{"compound": "InSe (0001) (P6_3/mmc)/Sr2Ta2O7 (010) heterojunction", "method": "ML-r2SCAN+rVV10 with HSE06 band edges", "valence-band edge of the film above that of the substrate [eV]": 1.7}
{"compound": "RuAs2 (010)/Dy2O2Te (103) heterojunction", "method": "ML-r2SCAN+rVV10 with HSE06 band edges", "remark": "4f levels left out", "valence-band edge of the film above that of the substrate [eV]": -0.3}